Estimates, from a fitted model

# ML-estimated bulk modulus [GPa]; ML-estimated hardness [GPa]
CuAlNbN: 183, 6.3
SiAs2S7: 12.1, 0.9
Rb2Ca(CO3)2: 45.4, 2.5
Er0.9Tb0.1Si1.67: 96, 5.6
FeCr2Rb3SCl16: 15.5, 1.1
P2S: 11.9, 1.8
Yb4SiC4: 112, 7.3
Pd0.08Pt0.92O2: 211, 12